Estimates for ideal, clean interfaces

yttrium(0001)/vanadium monoboride (111) (CrB structure)
functional: ML-r2SCAN+rVV10
remark: this method has passed no lab check, and failed one on pairs that react
separation work: 3.52 J m⁻²

calcium selenide (100) [Fm-3m]/lead fluoride (111) [Fm-3m] junction
functional: ML-r2SCAN+rVV10
ideal work of separation (W_sep): 0.69 J m⁻²

RbLaO2(0001) [R-3m]/6H silicon carbide (0001)B junction
functional: ML-r2SCAN+rVV10
ideal work of separation (W_sep): 0.89 J m⁻²

nickel(110) [Fm-3m]/tantalum carbide (100) [Fm-3m] junction
functional: ML-r2SCAN+rVV10
ideal work of separation (W_sep): 2.99 J m⁻²